Estimated by a model fitted to DFT

Formula & Theory & Remark & Result \\
\hline
rutile RuO$_2$(110) deposited on tetragonal HgCdTe$_2$(100) [zincblende (110)] & surrogate r²SCAN+rVV10 & this method failed a lab check: work of separation & work per unit area to separate the interface into two free surfaces 0.99 J m-2 \\
tetragonal Sn(100) deposited on orthorhombic Ni$_3$B(010) & surrogate r²SCAN+rVV10 & - & work per unit area to separate the interface into two free surfaces 3.51 J m-2 \\
R3m Sb2TeSe2(0001) on F-43m GaAs(111)A & surrogate r²SCAN+rVV10 & - & work per unit area to separate the interface into two free surfaces 0.35 J m-2 \\
cubic NaBr(100) deposited on orthorhombic LaOS(201) & surrogate r²SCAN+rVV10 & - & work per unit area to separate the interface into two free surfaces 0.47 J m-2 \\
α-Al(111) deposited on orthorhombic CaBr$_2$(110) & surrogate r²SCAN+rVV10 & this method failed a lab check: work of separation & work per unit area to separate the interface into two free surfaces 0.21 J m-2 \\
tetragonal YSi$_2$(001) deposited on cubic YMg(110) & surrogate r²SCAN+rVV10 & - & work per unit area to separate the interface into two free surfaces 2.44 J m-2 \\
orthorhombic PtGe(001) deposited on monoclinic MoO$_2$(10$\bar{1}$) & surrogate r²SCAN+rVV10 & - & work per unit area to separate the interface into two free surfaces 0.93 J m-2 \\
orthorhombic HfSi$_2$(010) deposited on cubic NbO(100) & surrogate r²SCAN+rVV10 & - & work per unit area to separate the interface into two free surfaces 3.91 J m-2 \\
hexagonal WN(0001) deposited on hexagonal Be(10$\bar{1}$1) & surrogate r²SCAN+rVV10 & - & work per unit area to separate the interface into two free surfaces 5.51 J m-2 \\
Ir(001) on TaN-ended Ta2N(11−21) (ε-Fe2N structure) & surrogate r²SCAN+rVV10 & this method has passed no lab check, and failed one on pairs that react & reversible work per unit area to separate the interface into two free surfaces 6.02 J m-2 \\
tetragonal PdHg(101) deposited on antiperovskite Ti$_3$AlC(111) & surrogate r²SCAN+rVV10 & - & work per unit area to separate the interface into two free surfaces 3.19 J m-2 \\
P6222 NbGe2(0001) on P4/mmm NbIr(101) & surrogate r²SCAN+rVV10 & - & work per unit area to separate the interface into two free surfaces 4.2 J m-2 \\
orthorhombic Zr$_3$AlN(021) deposited on orthorhombic NiGe(011) & surrogate r²SCAN+rVV10 & - & work per unit area to separate the interface into two free surfaces 3.66 J m-2 \\
tetragonal ZnGa$_2$Te$_4$(100) deposited on half-Heusler LiAlSi(100) & surrogate r²SCAN+rVV10 & - & work per unit area to separate the interface into two free surfaces 1.94 J m-2 \\
P63/mmc AuSn(10-11) on Cmce LaOS(111) & surrogate r²SCAN+rVV10 & this method failed a lab check: work of separation & work per unit area to separate the interface into two free surfaces 0.91 J m-2 \\
I41/amd WB(001) on I-42m Cu2HgSiTe4(001) & surrogate r²SCAN+rVV10 & this method failed a lab check: work of separation & work per unit area to separate the interface into two free surfaces 1.34 J m-2 \\
tetragonal Hf$_3$Si$_2$(100) deposited on B2 HoRh(100) & surrogate r²SCAN+rVV10 & - & work per unit area to separate the interface into two free surfaces 4.6 J m-2 \\
P-62m TaN(10-10) on Im-3m Li(110) & surrogate r²SCAN+rVV10 & - & work per unit area to separate the interface into two free surfaces 2.98 J m-2 \\
hexagonal Nb$_3$S$_4$(10$\bar{1}$0) deposited on rhombohedral TlErS$_2$(0001) & surrogate r²SCAN+rVV10 & this method failed a lab check: work of separation & work per unit area to separate the interface into two free surfaces 0.81 J m-2 \\
P-31m Ta2N(10-10) on Cmcm NiB(110) & surrogate r²SCAN+rVV10 & - & work per unit area to separate the interface into two free surfaces 3.7 J m-2 \\
CrB-type NiB(010) deposited on stannite Cu$_2$CdSnTe$_4$(101) & surrogate r²SCAN+rVV10 & this method failed a lab check: work of separation & work per unit area to separate the interface into two free surfaces 1.39 J m-2 \\
tetragonal HfSiS(001) deposited on rhombohedral InF$_3$(10$\bar{1}$4) & surrogate r²SCAN+rVV10 & this method failed a lab check: work of separation & work per unit area to separate the interface into two free surfaces 1.31 J m-2 \\
orthorhombic SrSi$_6$N$_8$(110) deposited on half-Heusler HoNiSb(110) & surrogate r²SCAN+rVV10 & - & work per unit area to separate the interface into two free surfaces 2.29 J m-2 \\
P63/mmc Ru(10-10) on Pnma Ca2Si(001) & surrogate r²SCAN+rVV10 & this method failed a lab check: work of separation & work per unit area to separate the interface into two free surfaces 3.02 J m-2 \\